ML estimates.

| crystal | symmetry | theory | result |
|---|---|---|---|
| CoB₃O₆ | Pca2₁, #29 | ML-DFT-r2SCAN | Fröhlich α (holes) 3.01 |
| Si₁₆H₁₁FO₄ | P1̄, #2 | ML-r2SCAN+rVV10 shifted to the HSE06 gap | ideal PCE at 0.5 μm absorber thickness (direct transitions only) 10.1 % |